- CaSn2Te3 (107) surface in I4/mmm: ML-r2SCAN+rVV10 surface energy 0.39 J/m2
- Pd2RhGe in Fmmm: ML-DFT (r2SCAN) formation energy -0.33 eV/atom
- In0.8125Ga0.1875As0.375P0.625/Ge on Ge(110): ML-HSE06 + spin-orbit coupling (remark: this method failed a lab check) electron barrier from the first layer into the second 0.13 eV
- Sm3InS6 in Cmc2_1: ML-r2SCAN+rVV10 formation energy -2.01 eV/atom
- VP(10-10) (P6_3/mmc)/BiVO4(010) (C2/c) contact: ML-r2SCAN+rVV10 with HSE06 band edges (remark: this method failed a lab check) electron barrier 0.34 eV
- LiAgO in I4/mmm, (110) surface: ML-DFT (r2SCAN) ionization energy 4.66 eV
- GaAlS3 in P2_1/c: ML-r2SCAN+rVV10 mean electron effective mass 0.71 m_e
- a-Al2O3 with a VW overlayer: ML-DFT (r2SCAN) (remark: a learned potential made the glass; this method failed a lab check) effective work function 3.94 eV
- CsTlSnSe2 in C2/m: ML-hybrid DFT (HSE06) predicted band gap 1.27 eV
- NaH2PO4·H2O in P2_1/m: ML-r2SCAN+rVV10 (remark: without LO-TO splitting) highest zone-center phonon frequency 3530 cm-1
- a-Al2O3 with a largely disordered Ag3Ru overlayer, with 4.5 O/nm² at the interface: ML-DFT (r2SCAN) (remark: a learned potential made the glass) unrelaxed work of separation 2.29 J/m²
- Al8Ge4C3 in R-3c: ML-hybrid DFT (HSE06) predicted band gap 0.04 eV
- a-SiTiOxNy (Si:Ti = 57:43, O:N = 82:18): ML-DFT (r2SCAN) (remark: a learned potential made the glass) predicted gap with tail states 2.20 eV
- Y2HgN in Cmcm: ML-r2SCAN, quasi-harmonic to first order mean linear thermal expansion at 300 K by r2SCAN 11.2 10⁻⁶/K
- SrMo(PO4)2 in P4mm: ML-r2SCANh electronic permittivity 3.13
- RbTl2Zn2F7 in I4/mmm: ML-DFT (r2SCAN) shear modulus 22.0 GPa